ML-DFT-r2SCAN predicts that Mn2AlV2Ni2Ag (space group Fm-3m) has an interband part of Im ε(ω) at a photon energy of 0.75 eV of 37.0. ML-r²SCAN+rVV10 gives AlAs(111)A (F-43m) with a SrPd5(0001) (P6/mmm) overlayer a smallest cross-interface atomic separation of 2.36 angstrom. ML-r²SCAN+rVV10 shifted to the HSE06 gap gives Ca3O5 (space group P2221) a 589 nm birefringence of 0.097. ML-DFT-r2SCAN predicts that Re4Sn6B10Mo (space group C2/c) has a ρλ of 34.4 ×10⁻¹⁶ Ω m².